- ordered Hf₀.₅Ti₀.₅NBr in Pmm2, no. 25: ML-r2SCAN meta-GGA minimum lattice thermal conductivity 0.624 W/(m K)
- AlAu₄Zn₄ in I4/mmm, no. 139: ML-r2SCAN meta-GGA (remark: probably metallic, and in good metals electrons carry most of the heat) minimum lattice thermal conductivity 0.554 W/(m K)
- Fe2Ag4RuF11 in P-1: ML-r2SCAN meta-GGA minimum lattice thermal conductivity 0.746 W/(m K)
- BaTi₂Zn₂ in P4/mbm, no. 127: ML-r2SCAN meta-GGA (remark: probably metallic, and in good metals electrons carry most of the heat) minimum lattice thermal conductivity 0.611 W/(m K)
- GaIrLa₂Ra₃ in Imm2, no. 44: ML-r2SCAN meta-GGA (remark: probably metallic, and in good metals electrons carry most of the heat) minimum lattice thermal conductivity 0.213 W/(m K)
- Ru₅Ta₃ in Fm3̄m, no. 225: ML-r2SCAN meta-GGA (remark: probably metallic, and in good metals electrons carry most of the heat) minimum lattice thermal conductivity 1.01 W/(m K)
- Co₃Fe₃Ge₈Mn₂ in R3m, no. 160: ML-r2SCAN meta-GGA (remark: probably metallic, and in good metals electrons carry most of the heat) minimum lattice thermal conductivity 1.08 W/(m K)
- CdCrF₆Rb in Imma, no. 74: ML-r2SCAN+U minimum lattice thermal conductivity 0.811 W/(m K)
- Gd₅Mg₃ in I4/mcm, no. 140: ML-r2SCAN meta-GGA (remark: probably metallic, and in good metals electrons carry most of the heat) minimum lattice thermal conductivity 0.374 W/(m K)
- Ni₂Si₄Y₃ in C2/m, no. 12: ML-r2SCAN meta-GGA (remark: probably metallic, and in good metals electrons carry most of the heat) minimum lattice thermal conductivity 1.09 W/(m K)
- BaGaSb in P3m1, no. 156: ML-r2SCAN+rVV10 minimum lattice thermal conductivity 0.432 W/(m K)
- CrGa3As2S10 in P-3m1: ML-r2SCAN+rVV10 minimum lattice thermal conductivity 0.655 W/(m K)
- Ga₄LaRb₂Sn in Cmme, no. 67: ML-r2SCAN meta-GGA (remark: probably metallic, and in good metals electrons carry most of the heat) minimum lattice thermal conductivity 0.395 W/(m K)
- AgCu₆La in P6̄m2, no. 187: ML-r2SCAN meta-GGA (remark: probably metallic, and in good metals electrons carry most of the heat) minimum lattice thermal conductivity 0.682 W/(m K)
- Cd₃Sr in Fm3̄m, no. 225: ML-r2SCAN meta-GGA (remark: probably metallic, and in good metals electrons carry most of the heat) minimum lattice thermal conductivity 0.385 W/(m K)
- ordered LaAs₀.₂P₀.₈ in I4/m, no. 87: ML-r2SCAN meta-GGA minimum lattice thermal conductivity 0.667 W/(m K)